Estimates, from a fitted model

# ML-estimated energy gap [eV]; ML-estimated total thermal conductivity [W/(cm K)]
ordered SiSe0.5S1.5, 2.98 0.047
Na0.55Li0.45NbO3, 3.70 0.028
Ba2Sb2S5, 2.06 0.009
SnCs2P2Se9, 1.89 0.0060
KAs0.7Sb0.3F6, 6.55 0.016
Ba2Ge0.94Sn0.06Te4 (P2_1/m), 1.04 0.0065
Ca1.9Mn0.1P2S6, 3.28 0.015
Sr3Sn, 0.60 0.0073
ZnNaSbS4 (I-4), 2.44 0.014
MgH6C4O6, 5.84 0.021
Bi0.77Sb1.23Te2O, 0.46 0.0073
Cr4Se3O4, 0.90 0.057
Ge0.969Al0.0039Ga0.0221Mo0.005O2, 4.70 0.15
CuC0.952S0.952N0.95Br0.05, 3.84 0.024
Ge2VCdO6, 2.43 0.044
Eu2As0.6Sb1.4S5, 1.39 0.009